ZnHf2O5 (space group Pca21), Hf migration by the vacancy mechanism, charge: 2, path: the easiest by ML-r2SCAN+rVV10 on a learned potential's paths => migration energy ΔE_m 2.70 eV
Lu2GeN (space group R-3m, #166) by ML-DFT (PBEsol) => formation enthalpy -1.28 eV per atom
Mg5Li2S6 (space group P42/nmc, #137) by ML-DFT (r2SCAN) (remark: without LO-TO splitting) => highest optical phonon frequency at Γ 443 cm⁻¹
P2H34PbC28 (space group C2/c) by ML-r2SCAN+rVV10, quasi-harmonic to first order => r²SCAN orientation-averaged coefficient of linear thermal expansion at 300 K 24.2 10⁻⁶/K
GaCuPu (space group F-43m, #216), neutral Cu vacancy (VCu), Cu-rich by ML-DFT (r2SCAN) => E_form 0.82 eV
Ta0.59Mg0.36Hf0.05O1.94 glass by ML-r2SCAN+rVV10 (remark: a learned potential made the glass) => energy of formation -3.08 eV per atom
silicon scandium tantalum oxynitride glass (Sc/(Si+Sc+Ta) = 0.09, Ta/(Si+Sc+Ta) = 0.06, N/(N+O) = 0.11) by ML-DFT (r2SCAN) (remark: a learned potential made the glass) => ΔE_f -2.72 eV per atom
Ge7S8 (space group R-3, #148), at 300 K by ML-r2SCAN+rVV10 => k_L (no isotope scattering) 2.15 W/(m·K)
Pt2Mo3Fe6In (space group P4/nmm, #129), (1 1 3) surface plane by ML-DFT (r2SCAN) => work function 4.59 eV
AuPtPd5Ni2Zr8 (space group P-1, #2) by ML-DFT (r2SCAN) => plasma frequency ω_p 2.80 eV
Sb2Si2Te3 (space group R-3m, #166) by ML-r2SCAN+D4 => estimated energy band gap 0.00 eV
Ta2FeGe2Mo2Au10 (space group Cm, #8) by ML-DFT (r2SCAN) => shear modulus 37.5 GPa